These calculated values have been blurred a little, so none is exact.

For In substituting for Ge or Si at the Si<sub>0.5</sub>Ge<sub>0.5</sub>/Si(001) heterointerface (1.69×10¹⁴ per cm²) (remark: the alloy is an ordered stand-in), approximate DFT-r2SCAN gives the impurity energy at the interface relative to the Si interior as about -0.3 eV.
The table lists the approximate DFT-r2SCAN segregation energy from bulk GaAs for Mg in place of Al or Ga at the interface of Al0.25Ga0.75As on GaAs(001) (0.78×10¹⁴ per cm²) as about -0.1 eV.
Note on As substituting for N at the AlN/GaN(0001) heterointerface (0.71×10¹⁴ per cm²): segregation energy from bulk GaN with approximate DFT-r2SCAN is about 0.0 eV.
The approximate DFT-r2SCAN number for the segregation energy from bulk InP of In<sub>0.5</sub>Al<sub>0.5</sub>As on InP(001) with Cu incorporated interstitially at the interface (0.72×10¹⁴ per cm²) is about 0.00 eV.
When substitutional Tl on Ge or Si sites at the Ge/Si(110) interface (1.59×10¹⁴ per cm²) is treated with approximate DFT-HSE06, the impurity energy at the interface relative to the Ge interior is 0.04 eV.
With the approximate DFT-r2SCAN functional, the segregation energy from bulk Si<sub>0.75</sub>Ge<sub>0.25</sub> for N substituting for Ge or Si at the Si<sub>0.75</sub>Ge<sub>0.25</sub>/Si(001) heterointerface (0.84×10¹⁴ per cm²) (remark: another sort of site lies lower; the alloy is an ordered stand-in; a nearly equal site gives another shift) works out to 0.0 eV.
Here the impurity energy at the interface relative to the Ge interior for Li_i at the Ge/Si(111) heterointerface (1.95×10¹⁴ per cm²) is given by approximate DFT-r2SCAN as about -0.09 eV.
The approximate DFT-HSE06 data give the segregation energy from bulk In<sub>0.5</sub>Al<sub>0.5</sub>As for an interfacial Cd impurity occupying the Al, Ga or In site in the In<sub>0.5</sub>Al<sub>0.5</sub>As-on-In<sub>0.5</sub>Ga<sub>0.5</sub>As(001) heterostructure (1.44×10¹⁴ per cm²) as -0.1 eV.
Method: approximate DFT-r2SCAN; property: impurity energy at the interface relative to the Ge interior; structure: substitutional B on Ge or Si sites at the Ge/Si(111) interface (1.95×10¹⁴ per cm²); value: about 0.11 eV.
The approximate DFT-r2SCAN impurity energy at the interface relative to the Si interior for Ga substituting for Ge or Si at the Si<sub>0.75</sub>Ge<sub>0.25</sub>/Si(001) heterointerface (0.84×10¹⁴ per cm²) (remark: the alloy is an ordered stand-in) is -0.16 eV.
Density functional theory with approximate DFT-r2SCAN puts the impurity energy at the interface relative to the Si interior for P substituting for Ge or Si at the Si<sub>0.5</sub>Ge<sub>0.5</sub>/Si(110) heterointerface (1.19×10¹⁴ per cm²) (remark: the alloy is an ordered stand-in) at 0.04 eV.
If approximate DFT-HSE06 is used for substitutional Tl on Ge or Si sites at the Ge/Si(001) interface (1.69×10¹⁴ per cm²), the resulting impurity energy at the interface relative to the Si interior is -0.5 eV.
For Bi in place of As at the interface of In0.5Al0.5As on In0.5Ga0.5As(001) (1.44×10¹⁴ per cm²), the approximate DFT-r2SCAN segregation energy from bulk In<sub>0.5</sub>Ga<sub>0.5</sub>As is about 0.02 eV.
The approximate DFT-r2SCAN functional places the segregation energy from bulk Si<sub>0.5</sub>Ge<sub>0.5</sub> for the Si<sub>0.5</sub>Ge<sub>0.5</sub>/Si(111) heterojunction with Na incorporated interstitially at the interface (1.95×10¹⁴ per cm²) (remark: the alloy is an ordered stand-in) at -0.04 eV.
